compound	method	shortest distance across the interface [Å]
cubic CoAl(100) grown on body-centered cubic Ta(100), coincidence cell 2	ML-r2SCAN+rVV10	2.4